1. O3 Os1 [P6322]: ML-r²SCAN rms Fermi velocity 3.02 ×10⁵ m/s
2. Hf1 O1 Zr3 [Cm]: ML-r²SCAN rms Fermi velocity 2.69 ×10⁵ m/s
3. Rh1 Ru5 Ti6 [Immm]: ML-r²SCAN rms Fermi velocity 5.36 ×10⁵ m/s
4. Ag3 Cu1 Ga1 Zn1 [P21/m]: ML-r²SCAN rms Fermi velocity 10.1 ×10⁵ m/s
5. Ti2Ni2SnSb [I-42d]: ML-r²SCAN rms Fermi velocity 2.94 ×10⁵ m/s
6. YFeZr3 [Pnma]: ML-r²SCAN rms Fermi velocity 1.94 ×10⁵ m/s
7. Au3 Cu1 Pt28 Zr8 [Amm2]: ML-r²SCAN rms Fermi velocity 3.88 ×10⁵ m/s
8. Ca6 Pd1 Ra5 [Cmmm]: ML-r²SCAN rms Fermi velocity 2.59 ×10⁵ m/s
9. Ga10 Rh1 Sn2 Ti6 Zn1 [R-3]: ML-r²SCAN rms Fermi velocity 3.09 ×10⁵ m/s
10. Ag1 Rh2 Zr3 [P4/mmm]: ML-r²SCAN rms Fermi velocity 4.36 ×10⁵ m/s
11. Au12 Mg1 Y10 Zr2 [P4/nbm]: ML-r²SCAN rms Fermi velocity 4.66 ×10⁵ m/s
12. Al4 Au1 Sr1 [Cmcm]: ML-r²SCAN rms Fermi velocity 7.86 ×10⁵ m/s
13. Cu2 Se6 Sn1 Te2 Zr3 [C2/m]: ML-r2SCAN+rVV10 rms Fermi velocity 2.98 ×10⁵ m/s
14. Pd2 Sr8 Ti1 [Cm]: ML-r²SCAN rms Fermi velocity 2.15 ×10⁵ m/s
15. Ir1 Pd1 Si2 Y1 [I-4m2]: ML-r²SCAN rms Fermi velocity 4.69 ×10⁵ m/s
16. Zr3Sc8GaRh8 [P4/mmm]: ML-r²SCAN rms Fermi velocity 3.90 ×10⁵ m/s
17. Nb4 Ta2 Ti5 [C2/m]: ML-r²SCAN rms Fermi velocity 2.53 ×10⁵ m/s
18. Nb1 Pt9 Zn2 [P4/mmm]: ML-r²SCAN rms Fermi velocity 3.68 ×10⁵ m/s
19. Ba3As2GeSi [Imm2]: ML-r²SCAN rms Fermi velocity 3.88 ×10⁵ m/s
20. Co18 Ga1 Nb2 Ni3 [R-3m]: ML-r²SCAN rms Fermi velocity 2.29 ×10⁵ m/s
21. Ru3 Sr2 [Cmce]: ML-r²SCAN rms Fermi velocity 4.25 ×10⁵ m/s
22. Cr3 Hf2 Zn1 [R-3m]: ML-r²SCAN rms Fermi velocity 2.25 ×10⁵ m/s
23. Bi2 La5 Sb2 [C2/m]: ML-r2SCAN+rVV10 rms Fermi velocity 2.46 ×10⁵ m/s
24. Mo2Ir9Pt [P4/mmm]: ML-r²SCAN rms Fermi velocity 5.08 ×10⁵ m/s